Estimates, from a fitted model

# ML-estimated Debye temperature θ_D [K]; ML-estimated modulus of compression [GPa]; ML-estimated point of fusion [K]; ML-estimated formation enthalpy [eV/at.]
DyCdSn: 240, 63, 1500, -0.58
CrGeS$_3$: 293, 40.3, 1200, -0.69
FeGePt: 237, 170, 1200, -0.32
LaNi$_2$P$_{0.21}$Ge$_{1.79}$: 317, 112, 1600, -0.73
Pt$_5$CdO: 225, 215, 1500, -0.33
Al$_4$Se$_3$: 316, 45.2, 1200, -0.70
LiFeSiRu: 494, 171, 1500, -0.38
MoTc: 388, 269, 2300, 0.02